crystal; space group; functional; result
Hf-Rh compound Hf7Rh; Immm; ML-r²SCAN; resistivity times mean free path 15.5 ×10⁻¹⁶ Ω m²
BaSnSi3O9; Ibam; ML-r²SCAN; bulk over shear modulus 2.02
Sm-Tm-Cd compound Sm2Tm2Cd3; P4/mmm; ML-r²SCAN; resistivity times mean free path 18.3 ×10⁻¹⁶ Ω m²
BaSi2S5; Fd-3m; ML-r²SCAN; volume 26.0 Å³/atom
Cu-Ni-Ti compound Cu2Ni9Ti; P4/mmm; ML-r²SCAN; resistivity times mean free path along best axis 10.0 ×10⁻¹⁶ Ω m²
Cu4Bi3P4RhS16; P-1; ML-r²SCAN; hole mass (along c) 2.43 m_e
BiTeO4; C2/c; ML-r²SCAN; mean interband ε2 from 800 to 2500 nm 3.6
strontium iron uranium sulfide Sr4FeU3S12; C2/m; ML-r²SCAN+U shifted to the HSE06 gap; direct absorption at 589 nm 8.8 per μm
SrPtSeO6; P312; ML-r²SCAN shifted to the HSE06 gap; direct absorption at 589 nm 0.0 per μm
Zr3CuPt2ZnIn2; Amm2; ML-r²SCAN; longitudinal sound speed 4.74 km/s
Zr4Sr3Al16; P4/mmm; ML-r²SCAN; elastic constant (C66) 63.3 GPa
vanadium palladium silicide V6PdSi; P4/mmm; ML-r²SCAN; interband ε2 (1 eV) 57